- CaVCo2 (Pnma), neutral V vacancy, V-rich: ML-r2SCAN defect formation energy 1.81 eV
- melt-quenched amorphous SiSrON (29 at.% Si, 8.2 at.% Sr, 55.9 at.% O and 6.9 at.% N): an ML model of a learned potential density 2.87 g/cm³